Compound  Space group  Case  Theory  Remark  Ionization potential [eV]
orthorhombic AlAs (aluminum arsenide)  Pbca, orthorhombic  (100)-oriented surface, from the bulk band edges  ML-HSE06  -  5.9
trigonal LiAlCdSiP3 (10-10)  P3m1, trigonal  from the bulk band edges  ML-HSE06  -  4.8
tetragonal La2Hf4Zn2WO16 (301)  I-4, tetragonal  from the bulk band edges  ML-HSE06  -  7.5
TbBi3S6  P21/m  (11-1) surface, from the bulk band edges  ML-r2SCAN+rVV10  4f levels left out  5.6